Rough figures, taken from calculations and perturbed at random

cubic NZr in Fm-3m, O–vacancy pair moving on the N sublattice, rock-salt | approximate r2SCAN meta-GGA | E_m (3D) 3.6 eV
CdTe in F-43m, Pd migration by the interstitial mechanism, zinc-blende, charge 0 | approximate HSE06 hybrid DFT | E_m (3D) 0.63 eV